Q: What does ML-DD-RSH-CAM give for a vacant cesium site in NiCs$_2$F$_6$ [No. 35] (remark: further charges may be stable)?
A: The (−/0) level relative to the valence band maximum is 3.43 eV.

Task: estimate the ML-r²SCAN+rVV10 with HSE06 band edges result for lithium on the magnesium site in SnMgCu$_2$Te$_4$ [No. 121] (remark: further charges may be stable).
Answer: (−/0) level relative to the valence band maximum 0.04 eV

Task: estimate the ML-DD-RSH-CAM result for C on P's site in ZnP2 [P43212] (remark: further charges may be stable).
Answer: (−/0) level relative to the valence band maximum 0.62 eV

Q: What does ML-r²SCAN with HSE06 band edges give for silver on the cadmium site in InCd$_2$AgS$_4$ [No. 121] (remark: further charges may be stable)?
A: The (−/0) level relative to the valence band maximum is 0.57 eV.

Q: What does ML-HSE give for nitrogen on the oxygen site in Ca$_2$GeO$_4$ [No. 139] (remark: further charges may be stable)?
A: The (−/0) level relative to the valence band maximum is 1.93 eV.

Q: What does ML-HSE give for N on O's site in MgAl2O4 [Pnma] (remark: further charges may be stable)?
A: The (−/0) level relative to the valence band maximum is 1.85 eV.

Q: What does ML-r²SCAN+rVV10 with HSE06 band edges give for sodium on the zinc site in SnZnNa$_2$S$_4$ [No. 7] (remark: further charges may be stable)?
A: The (−/0) level relative to the valence band maximum is 0.91 eV.

Task: estimate the ML-DD-RSH-CAM result for Li on Mg's site in SrMgGe [Pnma] (remark: further charges may be stable).
Answer: (−/0) level relative to the valence band maximum 0.00 eV

Q: What does ML-r²SCAN+rVV10 with HSE06 band edges give for tantalum on the silver site in TaAg$_3$Te$_4$ [No. 215] (remark: further charges may be stable)?
A: The (−/0) level relative to the valence band maximum is 1.62 eV.

Q: What does ML-r²SCAN+rVV10 with HSE06 band edges give for interstitial sulfur in BiLa$_3$S$_6$ [No. 31] (remark: further charges may be stable)?
A: The (−/0) level relative to the valence band maximum is 1.27 eV.

Q: What does ML-r²SCAN with HSE06 band edges give for Ca on Ba's site in Ba3(PO4)2 [R-3m] (remark: further charges may be stable)?
A: The (−/0) level relative to the valence band maximum is 6.20 eV.

Task: estimate the ML-DD-RSH-CAM result for tantalum on the aluminum site in Al$_2$O$_3$ [No. 60] (remark: further charges may be stable).
Answer: (−/0) level relative to the valence band maximum 8.18 eV

Task: estimate the ML-r²SCAN with HSE06 band edges result for Mg on O's site in Mg2TaO4 [P1] (remark: further charges may be stable).
Answer: (−/0) level relative to the valence band maximum 1.11 eV

Q: What does ML-r²SCAN with HSE06 band edges give for germanium on the boron site in Ca$_3$B$_2$N$_4$ [No. 58] (remark: further charges may be stable)?
A: The (−/0) level relative to the valence band maximum is 1.92 eV.

Task: estimate the ML-r²SCAN with HSE06 band edges result for P on Si's site in Zn2Si2SbAs3 [C2] (remark: further charges may be stable).
Answer: (−/0) level relative to the valence band maximum 1.26 eV

Task: estimate the ML-r²SCAN with HSE06 band edges result for a vacant phosphorus site in NbO$_5$P [No. 29] (remark: further charges may be stable).
Answer: (−/0) level relative to the valence band maximum 2.17 eV